Estimated by a model fitted to DFT

Fd-3m MgAl2O4(100) on Cmcm AgCuS(010) by estimated r²SCAN+rVV10 → work of separation 1.4 J/m²
P42/n Zr3Ge(100) on Pnnm CrB4(101) by estimated r²SCAN+rVV10 → work of separation 3.8 J/m²